Surrogate-model predictions

Sr2La2Bi3 (space group I213), (312) surface; ML-r²SCAN+rVV10; surface energy σ: 0.8 J/m^2